Properties predicted by machine learning (not calculations).

ML-r2SCAN gives SiSc in contact with a-HfO2 (remark: a learned potential made the glass; this method failed a lab check) an effective work function of 3.42 eV.
ML-r2SCAN predicts that MgAg/GaP(100) has an interfacial energy per unit area (γ_int) of 0.56 J m⁻².
ML-r2SCAN gives the (110) facet of tetragonal Bi2P3N7 (space group P-421m) an ionisation energy of 5.24 eV.
ML-r2SCAN+rVV10 predicts that GeP2 (2L) (remark: this method failed a lab check) has a work of separation of 0.301 J m⁻².
ML-r2SCAN gives the (151) facet of orthorhombic RhTi (space group Cmcm) a WF of 4.08 eV.
ML-r2SCAN+rVV10 gives monoclinic C14H10N6O4Zn (space group Cc) an effective mass of electrons of 9.2 m₀.
ML-r2SCAN predicts that triclinic Ni2Cu4In10LaCa11 (space group P-1) has a K0 of 44.6 GPa.
ML-r2SCAN gives cubic Zn2SnHf (space group F-43m) a formation energy of -0.06 eV per atom.
ML-r2SCAN+rVV10 with HSE06 band edges predicts that the cubic RuAl(100)/trigonal SnS2(0001) contact (remark: this method failed a lab check) has a Schottky barrier Φn of 0.56 eV.
ML-r2SCAN predicts that the (010) facet of orthorhombic LiRb3P2O7 (space group C2221) (from the bulk band edges) has an ionisation energy of 4.65 eV.
ML-r2SCAN predicts that the dilute limit of Y doping in hexagonal scandium (Sc) (space group P63/mmc) has a solution enthalpy referenced to the pure solute element of 0.40 eV.
ML-r2SCAN with HSE06 band edges predicts that Er5Si3 on Si(111), with segregated B (remark: this method failed a lab check; 4f levels left out) has a Schottky barrier Φn of 0.32 eV.
ML-r2SCAN+rVV10 predicts that Ta2VS5 (space group Cmcm) has a formation energy of -1.22 eV per atom.
ML-r2SCAN+rVV10 gives orthorhombic BiSn3Sb3As4 (space group Immm) an ωp of 7.19 eV.
ML-r2SCAN+rVV10 gives CoAl(110) on Al-ended Ti2AlN(0001) (211 MAX structure) (remark: this method failed a lab check) a work of separation of 3.60 J m⁻².
ML-HSE06 predicts that the (201) facet of orthorhombic TiGdNaO4 (space group Pbcm) (from the bulk band edges) has an ionisation energy of 6.62 eV.